PdIn (#191), migration of the In vacancy, path: the easiest by ML-r2SCAN on a learned potential's paths -> barrier height for migration 0.94 eV
Rb2AgAs (#63), Rb_i migration, ion charge: 3, path: the easiest by ML-HSE06 on a learned potential's paths -> barrier height for migration 0.06 eV
TlMgAsO4·6H2O (#31), migration of the H vacancy, ion charge: 2, path: the easiest by ML-r2SCAN on a learned potential's paths -> barrier height for migration 0.52 eV
strontium metavanadate (#12), migration of the Sr vacancy, ion charge: 2, path: the easiest by ML-r2SCAN on a learned potential's paths -> barrier height for migration 1.29 eV
HoMnGe (#62), migration of the Ho vacancy, path: the easiest by ML-r2SCAN on a learned potential's paths -> barrier height for migration 1.61 eV
calcium chromite (#88), migration of the Ca vacancy, ion charge: 2, path: the easiest by ML-r2SCAN on a learned potential's paths -> barrier height for migration 1.03 eV
V9CuNiO24 (C2/m), O migration by the vacancy mechanism, path: the easiest by ML-r2SCAN on a learned potential's paths -> barrier height for migration 0.75 eV
Ag3Sc3ZrS8 (#166), migration of the S vacancy, path: the easiest by ML-r2SCAN+rVV10 on a learned potential's paths -> barrier height for migration 0.93 eV
Al2BiAs (#115), As_i migration, path: the easiest by ML-r2SCAN+rVV10 on a learned potential's paths -> barrier height for migration 0.81 eV
Ca3P6O6N8 (P-4m2), Ca migration by the vacancy mechanism, charge: 2, path: the easiest by ML-r2SCAN on a learned potential's paths -> barrier height for migration 1.71 eV
Ac3Al2Zn2Fe3O14 (#128), migration of the Ac vacancy, ion charge: 2, path: the easiest by ML-r2SCAN+U on a learned potential's paths -> barrier height for migration 3.41 eV
bcc lanthanum, migration of the La vacancy, path: the easiest by ML-r2SCAN on a learned potential's paths -> barrier height for migration 0.30 eV
Au5Sb2 (R-3m), Au migration by the vacancy mechanism, path: the easiest by ML-r2SCAN on a learned potential's paths -> barrier height for migration 0.30 eV
Sr4In4Bi18Te3O46 (P21/m), O migration by the vacancy mechanism, charge: -2, path: the easiest by ML-r2SCAN+rVV10 on a learned potential's paths -> barrier height for migration 0.81 eV
Mn2H (#140), migration of the Mn vacancy, path: the easiest by ML-r2SCAN on a learned potential's paths -> barrier height for migration 0.96 eV
Mg3Ni2Si2 (Pbcm), Ni migration by the interstitial mechanism, path: the easiest by ML-r2SCAN on a learned potential's paths -> barrier height for migration 0.74 eV